Properties predicted by machine learning for materials that may not exist (not simulated directly)

| crystal | space group | system | theory | remark | result |
|---|---|---|---|---|---|
| La$_2$O$_3$(0001) (P$\bar{3}$m1) on a MgCN$_2$(01$\bar{1}$2) (R$\bar{3}$m) substrate | - | - | ML-r2SCAN+rVV10 | this method failed a lab check | interfacial work of separation 0.9 J/m^2 |
| Cs$_2$KGd$_3$Mn$_3$S$_9$ | P1 | - | ML-r2SCAN+rVV10 | - | bulk modulus B$_0$ 37 GPa |
| CaBi$_4$As$_2$S$_2$O$_8$ (100) | P2$_1$/c | from the bulk band edges | ML-HSE06 | - | VBM depth below vacuum 5.6 eV |
| Sr2AlRhO6 | Fm-3m | (211) surface | ML-r2SCAN | - | vacuum work function 5.3 eV |
| In$_{27}$SbP$_{26}$ | F$\bar{4}$3m | - | ML-HSE06 | - | predicted E$_{gap}$ 1.3 eV |
| HfMo$_3$O$_6$ | P2$_1$/c | - | ML-r2SCAN | - | bulk modulus B$_0$ 211 GPa |
| Ba$_{12}$TiO$_8$(O$_2$)$_6$ | I4/mmm | - | ML-r2SCAN, quasi-harmonic to first order | - | r2SCAN-calculated average linear thermal expansivity at room temperature 18 10⁻⁶/K |
| Cd$_{0.6875}$Zn$_{0.3125}$Se/Cd$_{0.25}$Mg$_{0.75}$S$_{0.4375}$Se$_{0.5625}$, strained to In$_{0.25}$Al$_{0.75}$As (001) | - | - | ML-HSE06+SOC | this method failed a lab check | band offset VBM(Zn$_{0.3125}$Cd$_{0.6875}$Se) − VBM(Cd$_{0.25}$Mg$_{0.75}$S$_{0.4375}$Se$_{0.5625}$) 0.9 eV |